Within an ML model of an optimally tuned hybrid with spin-orbit coupling, Y3Ga3Si4N10 [#124] is found to have a predicted energy band gap of 2.57 eV.
Ca2Al2In2IrPt3 [#115] was studied in ML-HSE, where its predicted energy band gap equals 0.00 eV.
Ga2ZrO5 [#55] was studied in ML-HSE, where its predicted energy band gap equals 4.80 eV.
Cs2Y2USe6 [#12] was studied in ML-HSE, where its predicted energy band gap equals 2.54 eV.
AgMgRuF6 [#163] was studied in ML-HSE, where its predicted energy band gap equals 2.63 eV.
FrMoO2F3 [#74] was studied in ML-HSE, where its predicted energy band gap equals 5.20 eV.
Within ML-HSE, Cu3Fe2Ta6O21 [C2/c] is found to have a predicted energy band gap of 3.18 eV.
Within ML-HSE, AuCO4 [#2] is found to have a predicted energy band gap of 2.09 eV.
Within ML-HSE, IrTeSe [#156] is found to have a predicted energy band gap of 0.00 eV.
Within ML-HSE, EuCuPt [P63/mmc] is found to have a predicted energy band gap of 0.00 eV.
Cs2HgTe2 [#122] was studied in ML-HSE, where its predicted energy band gap equals 1.92 eV.
LaHo4InSe4O5 [#14] was studied in ML-HSE (remark: 4f levels left out), where its predicted energy band gap equals 2.72 eV.
Sr2VO3 [#164] was studied in ML-HSE, where its predicted energy band gap equals 2.84 eV.
Within ML-HSE, Cs3Ca3Po2Br15 [#1] is found to have a predicted energy band gap of 2.58 eV.
Sb2S2BrCl [#156] was studied in ML-HSE, where its predicted energy band gap equals 1.75 eV.
Within ML-HSE, MnNb2PSe8 [#7] is found to have a predicted energy band gap of 0.30 eV.
Within ML-HSE, CsPdRhF6 [#74] is found to have a predicted energy band gap of 2.44 eV.
Within ML-HSE, Cu3CdSbS5 [Pmn21] is found to have a predicted energy band gap of 0.68 eV.
AgTlRe2O8 [#7] was studied in ML-HSE, where its predicted energy band gap equals 4.08 eV.
Within ML-HSE, Sr4Hf3TiTe4O20 [P21/c] is found to have a predicted energy band gap of 3.97 eV.
LiSrBiMoO6 [#33] was studied in ML-HSE, where its predicted energy band gap equals 4.23 eV.
Within ML-HSE06+D3, Be3Mg2OSe4 [#44] is found to have a predicted energy band gap of 3.64 eV.
Tm3AlO6 [#36] was studied in ML-HSE (remark: 4f levels left out), where its predicted energy band gap equals 6.09 eV.
RbTiTlCO6 [#1] was studied in ML-HSE, where its predicted energy band gap equals 3.14 eV.